Properties predicted by machine learning (not calculations)

Compound, Space group, Functional, Hole Fröhlich coupling constant
ErGaO₃, C2/c, ML-r²SCAN, 5
CsDy₁₀GaMo₄O₂₆, Cmcm, ML-r²SCAN, 6
CuGa₃P₂Se₂, P4̄m2, ML-r²SCAN, 0.29
BaCe₃Fe₂O₇Sn₃, Pm, ML-r²SCAN, 2.0
CaMgS₂, Pmmn, ML-r2SCAN+rVV10 and r2SCAN, 2.4
CaN₂Ti, Pnma, ML-r²SCAN, 1.2
BaO₆PbTe₂, P4̄3n, ML-r²SCAN, 5
Ac₈HfO₂₈Ti₇, P6̄m2, ML-r²SCAN, 5
CuLi₂Se₄V, P4̄2m, ML-r2SCAN+rVV10 and r2SCAN, 0.7
Ce₂O₁₂P₃Rb, R3̄c, ML-r²SCAN, 6
LaO₃Sm, P3̄m1, ML-r²SCAN, 4
TaH10C8N6O10, Pna21, ML-r2SCAN+rVV10 and r2SCAN, 6
FKO₃U, P2₁/m, ML-r²SCAN, 8
ZnBeO2, I-42d, ML-r²SCAN, 2.8
Ga₂HfS₆Zn, C2/c, ML-r2SCAN+rVV10 and r2SCAN, 1.7
AsRuTe, P2₁/c, ML-r2SCAN+rVV10 and r2SCAN, 0.27
F₁₅YZr₃, P1̄, ML-r²SCAN, 20
O₁₅Pb₅RuZr₄, Cm, ML-r²SCAN, 4
NaScSe₂, R3̄m, ML-r2SCAN+rVV10 and r2SCAN, 1.5
ClNaO₃U, P2₁/m, ML-r²SCAN, 7
N₄O₈Zr₇, Fmm2, ML-r²SCAN, 2.7
AlLa₂NO₃, I4mm, ML-r²SCAN, 2.4
Br₃H₄MnN, P6₃, ML-r²SCAN, 6
CsKHf6Sn4O18, Cc, ML-r²SCAN, 5
B₂BiGaO₇Sr, Cmm2, ML-r²SCAN, 7
RbEuBi, P4/nmm, ML-r2SCAN+rVV10 and r2SCAN, 7
Rb₇Te₁₀, P1̄, ML-r2SCAN+rVV10 and r2SCAN, 2.9
CLa₂N₂O₂, P3̄m1, ML-r²SCAN, 6
ClLaS, P2₁/c, ML-r²SCAN, 3
Ag₄CdGeS₈SnZn, Pmn2₁, ML-r²SCAN, 1.0
Ba2FeZnTe4, P2/m, ML-r2SCAN+rVV10 and r2SCAN, 1.9
Al₃CuP₂Se₂, P4̄m2, ML-r²SCAN, 0.5